Estimated by a model fitted to DFT

surrogate r2SCAN+rVV10 gives Pmn21 WTe2(001) on Pm-3m HoTl(100) a work of interfacial separation of 1.58 J/m².
surrogate r2SCAN+rVV10 predicts that hexagonal SrPd5(11-21)/hexagonal Nb3S4(10-10) has a work of interfacial separation of 2.02 J/m².
surrogate r2SCAN+rVV10 predicts that rhombohedral RbNdSe2(10-14)/orthorhombic KO(110) has a work of interfacial separation of 0.61 J/m².
surrogate r2SCAN+rVV10 gives cubic CoSi2(111)/trigonal SnS2(0001) (remark: this method failed a lab check: work of separation) a work of interfacial separation of 1.16 J/m².
surrogate r2SCAN+rVV10 gives orthorhombic Y4C5(100)/hexagonal Ho(0001) a work of interfacial separation of 2.22 J/m².
surrogate r2SCAN+rVV10 predicts that D019 Ti3Al(20-21)/cubic Li2S(110) (remark: this method failed a lab check: work of separation) has a work of interfacial separation of 1.28 J/m².
surrogate r2SCAN+rVV10 gives hexagonal LaZn5(11-21)/hexagonal TaB2(10-12) a work of interfacial separation of 3.02 J/m².
surrogate r2SCAN+rVV10 gives R-3m PtCoO2(0001) on Fm-3m Pt(110) a work of interfacial separation of 4.88 J/m².
surrogate r2SCAN+rVV10 gives monoclinic SrGa4O7(100)/tetragonal ZnF2(101) a work of interfacial separation of 1.51 J/m².
surrogate r2SCAN+rVV10 predicts that Fd-3m LuIr2(111) on P4/mmm NbRu(101) has a work of interfacial separation of 5.05 J/m².
surrogate r2SCAN+rVV10 gives monoclinic TaSb2(001)/hexagonal Ti(10-10) a work of interfacial separation of 3.73 J/m².
surrogate r2SCAN+rVV10 predicts that tetragonal CoPt(101)/orthorhombic Cu2GeTe3(101) has a work of interfacial separation of 1.86 J/m².